# Properties predicted by machine learning

| Compound | Space group | System | Method | Remark | Result |
|---|---|---|---|---|---|
| Ca2AlNbO6 | R3 | (11-20) surface | ML-r2SCAN | - | E_surf 1.36 J m-2 |
| a-(HfO2)0.734(Al2O3)0.139(Ta2O5)0.127 | - | - | ML-r2SCAN with HSE06's shift | a learned potential made the glass; this method failed a lab check | predicted Tauc gap energy ET 5.02 eV |
| actinium(III) fluoride | Pnma, no. 62 | Hf-on-Ac substitution | an ML model of the study of a defect (r2SCAN, against HSE06's band edges, with one trapped carrier's self-interaction removed) | further charges may be stable | ΔHf of the defect at EF = E_VBM + Eg/2 in its most favorable growth limit -1.04 eV |
| CoReSi | P-62m | neutral Re vacancy, Re-rich | ML-r2SCAN | - | formation energy 1.12 eV |
| Mn7O8(PO4) | I4_1/acd, no. 142 | - | ML-r2SCAN+U | - | E_form -2.16 eV/atom |
| HfBON glass (25.1 at.% Hf, 12.9 at.% B, 46.4 at.% O and 15.5 at.% N) | - | - | ML-r2SCAN+rVV10 | a learned potential made the glass | formation energy per atom (E_form) -2.85 eV/atom |
| Sn | I41/amd | dilute Cr solute | ML-r2SCAN | - | impurity solution energy relative to its pure element 0.97 eV |
| intermetallic Y2AlIn | P4/mmm, no. 123 | - | ML-r2SCAN | - | bulk elastic modulus 63 GPa |
| a-(SiO2)0.776(Ta2O5)0.093(ZrO2)0.077(ZnO)0.055 | - | - | ML-r2SCAN+rVV10 | a learned potential made the glass | formation energy per atom (E_form) -2.96 eV/atom |
| C2/m NbAs2(001) on I41/a BaWO4(001) | - | - | ML-r2SCAN+rVV10 with HSE06 band edges | this method failed a lab check | electron Schottky barrier 1.25 eV |
| interface between NbIr3 and InAlAs2(001) | - | - | ML-r2SCAN | - | energy per unit interface area 1.21 J m-2 |
| Zn2Sn2As3P | C2, no. 5 | Sn_Zn + Zn_Sn antisite pair, charge: 0 | ML-r2SCAN+rVV10 | - | formation energy of a pair of neighbouring anti-site defects 0.68 eV |